Crystal, Symmetry, Functional, Remark, Result
orthorhombic scandium nickel antimonide (Sc₂NiSb), "Amm2, orthorhombic", ML-r2SCAN+rVV10, -, reflectivity (650 nm) 49 %
Sr6CaW2Cl4O12, Cmcm, ML-r2SCAN, -, longitudinal elastic wave velocity (vl) 4.8 km/s
lanthanum oxide (0001) covered by lead(001), -, ML-r2SCAN+rVV10, this method failed a lab check, work of adhesion Wad (at most 2γ_metal) 0.42 J/m2
tetragonal zirconium nickel indium antimonide (Zr₂Ni₂InSb), "I-42d, tetragonal", ML-r2SCAN, -, maximum d33 over all directions 1 pC/N
KDy2Se4, P3m1, ML-r2SCAN+rVV10, -, ε″(633 nm) 1
orthorhombic LaScPd₁₀ intermetallic, "Pmmm, orthorhombic", ML-r2SCAN, -, luminous transmittance of a 10 nm thick film 22 %
hexagonal rubidium manganese chloride (RbMnCl₃), "P6₃/mmc, hexagonal", ML-r2SCAN+U+rVV10, -, mn* parallel to the (001) plane 5 mₑ
monoclinic palladium boride (PdB₃), "C2/m, monoclinic", ML-r2SCAN, -, reflectivity at the dip wavelength 36 %